- Cr(110) on CeO2(111) (fluorite structure): ML-r²SCAN+rVV10 (remark: this method failed a lab check) reversible work per unit area to separate the interface into two free surfaces 2.6 J/m^2
- Ti2Fe4Co2W5 (R-3m): ML-r²SCAN formation energy per atom 0.0 eV atom⁻¹
- Y2InGe2 (P4/mbm), (111) face: ML-r²SCAN work function Φ 3.9 eV
- MoSi2(110)/monolayer InSe contact: ML-r²SCAN+rVV10 with HSE06 band edges (remark: this method failed a lab check) electron Schottky barrier 0.2 eV
- Zn2Pt2W3GeS16 (Cmm2): ML-r²SCAN+rVV10 formation energy per atom -0.5 eV atom⁻¹
- Sr3Au8Ga3 (Pnnm), (010) face: ML-r²SCAN work function Φ 3.7 eV
- LaMgGaTe4 (I-4), Te on Ga's site: ML-r²SCAN+rVV10 with HSE06 band edges (remark: further charges may be stable) (+/0) level relative to the valence band maximum 0.7 eV
- orthorhombic CuSbS2(100)/cubic BaTe(100) heterointerface: ML-r²SCAN+rVV10 with HSE06 band edges valence band offset Ev(CuSbS2) − Ev(BaTe) -0.1 eV